Within ML-DFT-r2SCAN, a dilute Al dopant in fcc silver is found to have an enthalpy of solution from the pure element of -0.16 eV.
Within ML-r²SCAN+rVV10 with HSE06 band edges, a vacancy on the aluminum sublattice in Al2Te2Se3 (P1, triclinic) (under the most favorable growth conditions for the defect) (remark: further charges may be stable) is found to have an E_form (E_F at midgap) of 1.18 eV.
The (1 1 3) surface of ZrRh4In (P4/mmm, tetragonal) was studied in ML-DFT-r2SCAN, where its surface energy σ equals 1.90 J/m^2.
Within ML-DFT-HSE06, Mg on Hg's site in MgHg2O2 (R-3m) (remark: further charges may be stable) is found to have an E(0/-1) - E_VBM of 1.57 eV.
Within ML-DFT-r2SCAN, CaNi4Sn (P31m, trigonal) is found to have a heat of formation of -0.18 eV per atom.
Within ML-r²SCAN with hybrid band edges, a-Sn0.6Zr0.4O1.71N0.19 in contact with 4H-SiC (remark: a learned potential made the glass; this method failed a lab check) is found to have an electron injection barrier of -1.12 eV.
a-Al0.5Mg0.45Ti0.05O1.3 was studied in ML-DFT-HSE06 (remark: a learned potential made the glass), where its estimated bandgap with tail states equals 4.70 eV.
Within ML-DFT-r2SCAN, BaGa2B2O7 (Cmcm, orthorhombic) is found to have an elastic shear modulus of 38.0 GPa.
PtTe2(0001) grown on CsBr(110) was studied in ML-r²SCAN+rVV10 (remark: this method failed a lab check), where its interface separation energy equals 0.24 J/m^2.
Within ML-r²SCAN+U+rVV10, K2MoBr4Cl2 (C2/m, monoclinic) is found to have a hole mass of 2.56 m_e.
Within ML-r²SCAN with HSE06 band edges, N on O's site in SrGa2O4 (P21/c) (remark: further charges may be stable) is found to have an E(+1/0) - E_VBM of 2.08 eV.
Na2GeAs2 (Ibam) was studied in ML-vdW-DF-cx, where its heat of formation equals -0.32 eV per atom.